Machine-learning estimates, not calculations

## rhombohedral Bi2GeTe4(0001) on orthorhombic KCuO2(010)
estimated r2SCAN+rVV10 results
work per unit area to separate the interface into two free surfaces: 0.15 J/m2

## Cu3Au-type PaIr3(100) on orthorhombic CaNb2O4(100)
estimated r2SCAN+rVV10 results
remark: this method failed a lab check: work of separation
work per unit area to separate the interface into two free surfaces: 2.42 J/m2